Estimates, from a fitted model

Columns: ML-estimated bandgap [electron volts]; ML-estimated enthalpy of formation [eV atom⁻¹]; ML-estimated Debye θ [K]; ML-estimated bulk modulus [GPa]
YbMnAl5O10 3.6 -3.37 640 190
GeAg3S4 1.9 -0.28 200 51
Mo0.99Ge0.01Se2 1.4 -0.79 250 45
Y2Mn2Se2O3 1.7 -2.51 290 80
PtF3 1.3 -1.24 200 35
K6Nb4TeP2Se27 1.5 -0.71 170 19
NaBi6S9 1.0 -0.42 190 45
CuSbPbS1.71Se1.29 [Pmn2_1, #31] 1.1 -0.36 190 36